TmB2O5 (I4mm, No. 107) by ML-HSE06 -> electron effective mass 2.60 m_e
CsInF$_{4}$·2H$_{2}$O (C2/c) by ML-r2SCAN -> electron effective mass 0.54 m_e
W$_{2}$HgCr$_{2}$BaO$_{12}$ (Pm) by ML-r2SCAN -> electron effective mass 10.0 m_e
ordered Cs$_{0.3}$K$_{0.5}$Rb$_{0.2}$F (P4/ncc) by ML-r2SCAN -> electron effective mass 0.51 m_e
ScSiMoO$_{6}$ (P4$_{2}$nm) by ML-r2SCAN+U -> electron effective mass 4.9 m_e
B$_{8}$P (C2/m) by ML-r2SCAN -> electron effective mass 0.51 m_e
K3Rb6Na2TlBr12 (P-1) by ML-r2SCAN+rVV10 -> electron effective mass 1.07 m_e
Hf2TiSe6 (C2/m) by ML-r2SCAN+rVV10 -> electron effective mass 0.63 m_e
IrCoAcO$_{6}$ (P312) by ML-r2SCAN+U -> electron effective mass 4.8 m_e
HfNiBr$_{6}$ (P2$_{1}$/c) by ML-r2SCAN+rVV10 -> electron effective mass 11.0 m_e
BaSrYBiO6 (P222) by ML-r2SCAN+rVV10 -> electron effective mass 0.61 m_e
CuGaCOCl4 (P-1) by ML-r2SCAN -> electron effective mass 3.8 m_e